Estimated by a model fitted to DFT

With estimated r2SCAN+rVV10, we obtain for a hexagonal Ti<sub>2</sub>InN(0001)/orthorhombic ZrGeTe<sub>4</sub>(010) junction (remark: this method failed a lab check: work of separation) a work of separation (WoS) of 2.62 J m⁻².
Calculations on a cubic Cu(100)/cubic YNi<sub>2</sub>(111) junction with estimated r2SCAN+rVV10 yield a work of separation (WoS) of 3.04 J m⁻².
Calculations on P21/m ZrS3(001) on P42/mnm MgF2(110) with estimated r2SCAN+rVV10 yield a work of separation (WoS) of 0.19 J m⁻².
With estimated r2SCAN+rVV10, we obtain for a cubic Ta(100)/trigonal Ti<sub>2</sub>O(01-11) junction a work of separation (WoS) of 3.35 J m⁻².
With estimated r2SCAN+rVV10, we obtain for R-3m PtCoO2(0001) on Pnma Ir3Si4(100) a work of separation (WoS) of 5.66 J m⁻².
With estimated r2SCAN+rVV10, we obtain for a tetragonal WSi<sub>2</sub>(001)/cubic HgPo(110) junction a work of separation (WoS) of 1.64 J m⁻².
Calculations on a tetragonal WB(001)/trigonal Ag<sub>2</sub>F(10-10) junction with estimated r2SCAN+rVV10 yield a work of separation (WoS) of 2.14 J m⁻².
Calculations on a cubic ScNi<sub>2</sub>(111)/rhombohedral MoS<sub>2</sub>(0001) junction with estimated r2SCAN+rVV10 (remark: this method failed a lab check: work of separation) yield a work of separation (WoS) of 1.64 J m⁻².
With estimated r2SCAN+rVV10, we obtain for R32 Ni3Se2(01-12) on I41/amd HfSiO4(100) (remark: this method failed a lab check: work of separation) a work of separation (WoS) of 0.49 J m⁻².
With estimated r2SCAN+rVV10, we obtain for P42/mnm TiO2(100) on P63/mmc BaAgP(10-10) a work of separation (WoS) of 0.54 J m⁻².
With estimated r2SCAN+rVV10, we obtain for Al(111)/Al-terminated Ti<sub>3</sub>AlC<sub>2</sub>(0001) (312 MAX type) (remark: this method has passed no lab check, and failed one on pairs that react) an interfacial cleavage energy of 2.15 J m⁻².
With estimated r2SCAN+rVV10, we obtain for a rhombohedral RbHoSe<sub>2</sub>(10-14)/rhombohedral RbDyO<sub>2</sub>(10-14) junction a work of separation (WoS) of 0.66 J m⁻².